Properties predicted by machine learning for real and hypothetical materials (not simulated directly):

With ML-r2SCAN+rVV10, we obtain for amorphous In–Si–As–Se (21 at.% In, 30 at.% Si, 14 at.% As and 35 at.% Se) (remark: a learned potential made the glass) a formation energy relative to the pure elements of -0.23 eV atom⁻¹. With ML-r2SCAN+rVV10 with HSE06 band edges, we obtain for the nickel(001)–zircon-structured scandium phosphate (100) interface an E_c − E_F at the interface of 2.20 eV. With ML-r2SCAN with HSE06 band edges, we obtain for F on O's site in LiAcW2O8 [P2/c] (in the growth that favours it most) (remark: further charges may be stable) a formation energy ΔE_f with the Fermi level at the center of the bandgap of -0.21 eV. Calculations on a fcc silver(111) contact on cubic tin telluride (100) with ML-r2SCAN+rVV10 with HSE06 band edges (remark: this method failed a lab check) yield an E_c − E_F at the interface of 0.23 eV. With ML-r²SCAN, we obtain for tetragonal Ba6AcMnAsS7 [No. 87] a static k value of 17.4. Calculations on substitutional As on the Sb site in monoclinic IrSb2 [No. 14] (in the growth that favours it most) with ML-r2SCAN with HSE06 band edges (remark: further charges may be stable) yield a formation energy ΔE_f with the Fermi level at the center of the bandgap of 0.15 eV. Calculations on Mg vacancy (V(Mg)) diffusion in tetragonal Mg3Ga2Sn [No. 123] (path: the easiest) with ML-r2SCAN on a learned potential's paths yield a migration barrier E_m of 0.43 eV. With ML-HSE06, we obtain for amorphous Ta-Y-Si-O-N (cation ratio Ta:Y:Si = 35:35:30, N/(N+O) = 0.29) (remark: a learned potential made the glass) an estimated gap with tail states of 3.79 eV. With ML-r2SCAN+rVV10 with HSE06 band edges, we obtain for the cubic sodium bromide (100)/4H silicon carbide (0001)A heterojunction a hole barrier from the film into the substrate of -2.41 eV. Calculations on Si6ZnAs [F4132] with ML-r²SCAN yield an estimated band gap of 0.00 eV. With ML-r2SCAN+rVV10 with HSE06 band edges, we obtain for the 1L-antimonene/HfSiS interface (remark: this method failed a lab check) an E_c − E_F at the interface of 1.22 eV. With ML-r2SCAN+rVV10, we obtain for B4H3N5 [P21/c] a valence-band hole effective mass of 3.15 m₀. Calculations on orthorhombic cobalt digermanide (201) covered by rhombohedral lanthanum aluminate (0001) with ML-r2SCAN+rVV10 (remark: this method failed a lab check) yield a work of separation (WoS) of 1.09 J m-2. Calculations on the (11-20) surface of Zr3Ta9BiTeS12 [R3m] with ML-RPBE yield a DFT-RPBE adsorption energy E_ads of H of -0.62 eV. Calculations on the tetragonal Rb2Li2HgCdS4(001) surface [No. 115] with ML-r2SCAN+rVV10 yield an ionization energy of 2.78 eV. With ML-r²SCAN, we obtain for Ru alloyed with Zn (T = 900 K) a grain-boundary segregation free energy ΔG_seg of -0.46 eV. Calculations on Rb2Pt3S4 [Fmmm] with ML-HSE06 yield an electronic dielectric constant of 5.56. Calculations on orthorhombic Sc2Pd4Zr3 [No. 64] with ML-r²SCAN yield an estimated band gap of 0.00 eV. Calculations on monolayer WSSe (S side down) on Cu3Au(111) with ML-r2SCAN+rVV10 with HSE06 band edges (remark: this method failed a lab check) yield an E_c − E_F at the interface of 0.47 eV. With ML-r2SCAN+rVV10, we obtain for amorphous In66Hf15Zr13Nb6 oxide (remark: a learned potential made the glass) a Young modulus of 114 GPa. With ML-r2SCAN+rVV10 with HSE06 band edges, we obtain for a hexagonal AuSn(10-10) contact on orthorhombic Rb2P3(011) (remark: this method failed a lab check) an E_c − E_F at the interface of 0.98 eV. With ML-r2SCAN+rVV10, we obtain for triclinic Sc4TiGa3Ag3S14 [No. 1] a valence-band hole effective mass of 1.45 m₀. With ML-r2SCAN+rVV10 with HSE06 band edges, we obtain for an orthorhombic dicobalt silicide (101) contact on ferroelectric orthorhombic zirconia(100) (remark: this method failed a lab check) an E_c − E_F at the interface of 1.49 eV. Calculations on SrNiSnO4 [Imma] with ML-r2SCAN+U yield a valence-band hole effective mass of 2.02 m₀. Calculations on the orthorhombic SrZn15S16(001) surface [No. 38] (from the bulk band edges) with ML-HSE06 yield an ionization energy of 5.84 eV. Calculations on hexagonal Y2InSc3O9 [No. 185] (temperature: 300) with ML-r²SCAN yield an average lattice thermal conductivity κ_L at 300 K without isotope scattering (Boltzmann transport equation, r2SCAN) of 7.7 W/m·K. With ML-r2SCAN+rVV10, we obtain for Rb2Nb34Sb9Te4I2 [Imm2] an estimated band gap of 0.00 eV. With ML-r2SCAN with hybrid band edges, we obtain for a Si0.9Nb0.1O2.05/Ga2AsSb stack (remark: a learned potential made the glass; this method failed a lab check) a conduction-band offset ΔE_c (insulator relative to the semiconductor) of 3.06 eV. With ML-r²SCAN, we obtain for orthorhombic Rh8Al [No. 62] a shear elastic modulus of 123 GPa. Calculations on amorphous Hf-Ta-O-N (cation ratio Hf:Ta = 54:46, N/(N+O) = 0.5) with ML-r2SCAN with HSE06's shift (remark: a learned potential made the glass; this method failed a lab check) yield an estimated Tauc gap of 3.15 eV. With ML-r²SCAN, we obtain for Au4PdSr5 [Pmmm] an intraband plasma frequency of 5.06 eV. With ML-r²SCAN, we obtain for the orthorhombic KNa3In8(104) surface [No. 38] a r2SCAN-calculated nitrogen adsorption energy ΔE_N of 0.66 eV.